# Approximate values from a learned model for materials that may not exist (not simulated directly)

formula; symmetry; theory; long-wavelength Δn
Tl3Cr2Fe6BiI24; P-1; ML-r2SCAN+U+rVV10 shifted to the HSE06 gap; 0.069
zinc aluminum telluride; I-4; ML-r2SCAN+rVV10 shifted to the HSE06 gap; 0.0079
Na3ZrF7; Cm; ML-r2SCAN shifted to the HSE06 gap; 0.0095
C24H10Ga2F4O10P2; P-1; ML-r2SCAN+rVV10 shifted to the HSE06 gap; 0.35
NaLiHf2S5; Cmcm; ML-r2SCAN shifted to the HSE06 gap; 0.187
C14H24Sn2; C2/m; ML-r2SCAN+rVV10 shifted to the HSE06 gap; 0.148
TlNbOBr2Cl2; C2; ML-r2SCAN+rVV10 shifted to the HSE06 gap; 0.221
Mg6AsP2N; P21/c; ML-r2SCAN shifted to the HSE06 gap; 0.039
Ce2Y6InTe8PS6; Cmc21; ML-r2SCAN+rVV10 shifted to the HSE06 gap; 0.134
CaAg2SnS4; I-42m; ML-r2SCAN shifted to the HSE06 gap; 0.044
Mn7HClBaNO4; P21/c; ML-r2SCAN+rVV10 shifted to the HSE06 gap; 0.099
CaLaPH2; Cmcm; ML-r2SCAN shifted to the HSE06 gap; 0.172
InGe3N5; Pm; ML-r2SCAN shifted to the HSE06 gap; 0.067
Ge16H23N3O5; P1; ML-r2SCAN+rVV10 shifted to the HSE06 gap; 0.073
Ba2Cu2AlF11; P32; ML-r2SCAN+U shifted to the HSE06 gap; 0.0135
ScKMo2S8; P-3m1; ML-r2SCAN+U shifted to the HSE06 gap; 0.100
SrLu2Se4; Pnma; ML-r2SCAN+rVV10 shifted to the HSE06 gap; 0.054
Na4SrSc2VO8; Pc; ML-r2SCAN+U+rVV10 shifted to the HSE06 gap; 0.079
bismuth oxide fluoride; Pnma; ML-r2SCAN shifted to the HSE06 gap; 0.093
Ag2HfO3; P212121; ML-r2SCAN shifted to the HSE06 gap; 0.0229
RbBiBe2F8; R32; ML-r2SCAN shifted to the HSE06 gap; 0.0113
Ca3La4Y2S12; P1; ML-r2SCAN shifted to the HSE06 gap; 0.0267
Na2Li2Mn2P2S; I4mm; ML-r2SCAN shifted to the HSE06 gap; 0.208
InGaSn2O5; P-3m1; ML-r2SCAN+rVV10 shifted to the HSE06 gap; 0.099